Formula; Space group; Case; Functional; Surface energy γ [J m⁻²]
Ni₇Ir₅Cu₄; P4̄m2, #115; (001) slab; ML-r2SCAN; 2.0
HfZrZn; C2/m, #12; (110) slab; ML-r2SCAN; 1.9
AlSiS3; R-3; (10-14) surface; ML-r2SCAN+D4; 0.4
SrRu₄P₁₂; Im3̄, #204; (111) slab; ML-r2SCAN; 1.4
CaPdCl₆; P3̄1c, #163; (0001) slab; ML-r2SCAN+rVV10; 0.1
K₃CaMg₂F₉; P3̄m1, #164; (011̄3) slab; ML-r2SCAN; 0.7
YTcAlB₆; Pmma, #51; (013) slab; ML-r2SCAN; 2.3
Hf₂InPt; I4₁md, #109; (100) slab; ML-r2SCAN; 1.6
CaPd₆CdC; F4̄3m, #216; (331) slab; ML-r2SCAN; 1.4
Ni₄Cu₅; P3̄m1, #164; (011̄2) slab; ML-r2SCAN; 1.9
Mn₅Al; Cmmm, #65; (201) slab; ML-r2SCAN; 1.8
BeInC; P-3m1; (0001) surface; ML-r2SCAN; 0.3
Ca₃ScMg₄; P4/mmm, #123; (001) slab; ML-r2SCAN; 0.7
Li₈Te₂O₉; P1̄, #2; (100) slab; ML-r2SCAN; 0.5
SrHg₂; P6₃/mmc, #194; (112̄0) slab; ML-r2SCAN; 0.6
Sr₄Al₅; P6₃/mmc, #194; (101̄1) slab; ML-r2SCAN; 0.7
ordered PdIn₀.₅Al₀.₅; P2₁, #4; (012) slab; ML-r2SCAN; 1.2
Rb₂Y₄Pd₄Se₉; C2/m, #12; (100) slab; ML-r2SCAN; 0.4
Sr15Mn2Ag10Au4; P-3m1; (0001) surface; ML-r2SCAN; 0.5
LiMgB4; P6/mmm; (10-10) surface; ML-r2SCAN; 1.8
Th₂Al₃Zn₂Te₄; P2, #3; (001) slab; ML-r2SCAN; 0.2
Co₄GaSiAs₂; Pm, #6; (010) slab; ML-r2SCAN+rVV10; 1.9
BaAg₃ZnW₃Te₁₂; R3̄, #148; (0001) slab; ML-r2SCAN; 0.1
SnO(SO4); C2/c; (100) surface; ML-r2SCAN; 0.5
BaTiO3; P63/mmc; (11-20) surface; ML-r2SCAN+rVV10; 1.3
CsGaSI2; Pnma; (010) surface; ML-r2SCAN; 0.1
MgFeLa; Imma; (121) surface; ML-r2SCAN; 0.8
Tc₂As₃; C2/m, #12; (001) slab; ML-r2SCAN; 1.1
Ca2CdP2; Cmc21; (010) surface; ML-r2SCAN; 0.9
Na₂O₂ (sodium peroxide); P6₃, #173; (0001) slab; ML-r2SCAN; 0.7
Y10ZnCdTe8; I4/m; (100) surface; ML-r2SCAN; 0.6
Hf₁₄PaCd₇C₈; P1, #1; (11̄0) slab; ML-PBEsol; 1.8